1. tetragonal Cs2BaEuP2 (P-4m2, no. 115): ML-r2SCAN+rVV10 mean electron mass 0.5 electron masses
2. triclinic Rb2InMoF6 (P1, no. 1): ML-r2SCAN+U mean electron mass 1.2 electron masses
3. monoclinic ZrTeO5 (C2/c, no. 15): ML-r²SCAN mean electron mass 0.6 electron masses
4. orthorhombic PdOS (P212121, no. 19): ML-r2SCAN+rVV10 mean electron mass 1.0 electron masses
5. C12H28Cs2MgN12O22 (P-1): ML-r2SCAN+rVV10 mean electron mass 15 electron masses
6. rhombohedral TiHTeCl (R3m, no. 160): ML-r2SCAN+rVV10 mean electron mass 1.2 electron masses
7. MgB2H6SeCl3 (P21/m): ML-r2SCAN+rVV10 mean electron mass 1.5 electron masses
8. SrSb2O6 (P-3m1): ML-r²SCAN mean electron mass 0.4 electron masses